ML-r2SCAN predicts that ScHfCu2As3 (R3m) has a formation energy of -0.80 eV atom⁻¹.
ML-r2SCAN+rVV10 predicts that a (112)-oriented KSeH surface (#87) has a γ_surf of 0.27 J/m^2.
ML-BEEF-vdW, on RPBE's structures predicts that the (10-17) surface of HgMg2S3 (R3) has an energy of adsorption E_ad of hydrogen at the BEEF-vdW level of 0.81 eV.
ML-r2SCAN and r2SCAN+rVV10 gives ordered GeTe0.875S0.125 (#2) a static k value of 43.7.
ML-r2SCAN+rVV10 gives a-Zr75Fe25 (density 2.230 g/cm³) (remark: a learned potential made the glass) an energy of formation ΔE_f of 0.19 eV atom⁻¹.
ML-r2SCAN+U, with HSE06's ε∞ predicts that FeAlNb2O8 (#2) has a static k value of 26.9.
ML-r2SCAN+rVV10 predicts that two-layer WCu2Te4 (remark: this method failed a lab check) has a work of separation W_sep of 0.338 J/m^2.
ML-r2SCAN+rVV10 gives Pt (001)/B-terminated ZrB2 (0001) (remark: this method failed a lab check) a W_sep of 5.13 J/m^2.